| formula | symmetry | case | theory | remark | result |
|---|---|---|---|---|---|
| Mg2SnO4 | Pnma | - | ML-r²SCAN+U | - | ε(0) 10.5 |
| Mg14In9BAu5 | I4mm | - | ML-r2SCAN meta-GGA | - | bulk modulus B 58 GPa |
| yttrium indium oxide–Na0.5K0.5SbO3 heterointerface on a (001) PrScO3 substrate | - | - | an ML model of a dielectric-dependent hybrid+SOC | this method failed a lab check | conduction-band edge of K0.5Na0.5SbO3 above that of YInO3 -3.27 eV |
| melt-quenched amorphous Si0.48Zr0.4Lu0.12Ox | - | - | ML-r2SCAN meta-GGA | a learned potential made the glass | dielectric constant κ (static) 10.6 |
| MgP2O6 | P-31m | germanium incorporated on the phosphorus sublattice | ML-r²SCAN with HSE06 band edges | further charges may be stable | (0/-) charge transition level above the VBM 1.72 eV |
| amorphous Sc39Sm33Si28 oxynitride with 18% N | - | - | an ML model of a learned potential | - | mass density ρ_m 4.55 g/cm^3 |
| calcium titanate–lanthanum scandate heterointerface on a (001) KTa0.25Nb0.75O3 substrate | - | - | an ML model of a dielectric-dependent hybrid+SOC | this method failed a lab check | valence-band edge of CaTiO3 above that of LaScO3 0.10 eV |
| Nb | - | dilute limit of Y doping | ML-r2SCAN meta-GGA | - | ΔH_sol (elemental solute reference) 1.49 eV |
| R-3c IrF3(0001) on P63mc MgTe(10-10) | - | - | ML-r²SCAN+rVV10 with HSE06 band edges | - | valence-band edge of IrF3 above that of MgTe -0.50 eV |
| PtLi2 | I4/mcm | - | ML-r2SCAN meta-GGA | - | room-temperature resistivity 9.7 uOhm cm |
| AlBi2S4Br | C2/m | - | ML-r²SCAN+rVV10 | - | m_h 0.84 mₑ |
| Pb2Cd2Se3S3 | I4cm | - | ML-r2SCAN meta-GGA | - | ε(0) 26.3 |
| AlAs(100) | P4_2/mnm | - | ML-r²SCAN+rVV10 | - | E_surf 0.74 J/m2 |
| Te6H15AsO2 | P-1 | - | ML-r²SCAN+rVV10 | - | m_h 1.39 mₑ |
| gallium antimonide–Al0.4375In0.5625As heterointerface on a (001) AlAs0.6875Sb0.3125 substrate | - | - | ML-HSE06+SOC | this method failed a lab check | conduction-band edge of In0.5625Al0.4375As above that of GaSb -0.39 eV |
| Fm-3m LiI(100) on F-43m AlP(110) | - | - | ML-r²SCAN+rVV10 with HSE06 band edges | - | valence-band edge of LiI above that of AlP -0.76 eV |
| CaPt4P6 | C2/c | (110) surface | ML-r2SCAN meta-GGA | - | ionization potential 4.70 eV |
| CuPd (110) on disilicon dinitride oxide (010) (sinoite structure) | - | - | ML-r²SCAN+rVV10 with HSE06 band edges | - | Schottky barrier height for electrons 4.47 eV |
| R-3m Sb(0001) on Pm-3m BaZrO3(100) | - | - | ML-r²SCAN+rVV10 with HSE06 band edges | this method failed a lab check | Schottky barrier height for electrons 2.54 eV |
| BaCo2S3 | Cmcm | - | ML-r2SCAN meta-GGA | - | predicted bandgap 0.55 eV |
| MgNaNO4 | P2_1/c | magnesium antisite on the sodium site | ML-r²SCAN with HSE06 band edges | further charges may be stable | (+/0) charge transition level above the VBM 4.13 eV |
| Rh5W2PB2 | P4/mbm | neutral missing phosphorus atom, at the P-rich extreme | ML-r2SCAN meta-GGA | - | E_f 1.52 eV |
| RuZrO4(001) | Pmmn | - | ML-r²SCAN+U | - | E_surf 1.17 J/m2 |
| LaPtSi | Pnma | - | ML-r2SCAN meta-GGA | - | room-temperature resistivity 92 uOhm cm |